Surrogate-model predictions

α-SnO, Sb_Sn-Cu_i pair by ML-estimated HSE06 -> complex binding energy, Sb_Sn(+1) + Cu_i(+1) → Sb_Sn–Cu_i(+2) -0.21 eV
crystalline InGaZnO4, with Ga and Zn ordered in rows, 1NN complex of La occupying one Zn site with the Ca_Ga substitutional defect by ML-HSE06 -> defect-pair binding energy for Ca_Ga(-1) + La_Zn(+1) → Ca_Ga–La_Zn(0) 0.41 eV
wurtzite GaN (space group P63mc), niobium at a gallium site next to zinc on the gallium site by ML-estimated HSE06 -> binding energy for Nb_Ga(+2) + Zn_Ga(-1) → Nb_Ga–Zn_Ga(+1) 1.1 eV
Hf0.5Zr0.5O2 in hafnia's polar orthorhombic form, with Hf and Zr in alternate (001) planes, Al on Hf's site next to Ca on Zr's site by ML-estimated HSE06 (remark: shallow levels aren't counted) -> thermodynamic charge transition level (-1/-3) from the valence band 1.74 eV